Rough figures, taken from calculations and perturbed at random.

Turning to a Hf_Al-N_O pair in θ-aluminum(III) oxide, the approximate HSE06 (−1/−2) level's depth below the conduction band minimum amounts to about 0.42 eV.
Checked the approximate HSE06 donor ionization energy (+1/0) for the complex formed by vanadium replacing silicon and the hydrogen interstitial in 4H-carborundum (P63mc) and got about 1.6 eV.
The value we adopt for the approximate HSE06 donor ionization energy (+1/0) of a Ga_As-Te_As pair in gallium monoarsenide is about 1.28 eV.
In this work, the (+2/+1) level's depth below the conduction band minimum for a Ta_Zr-Vac_O pair in m-zirconium(IV) oxide at the approximate HSE06 level is 1.90 eV.
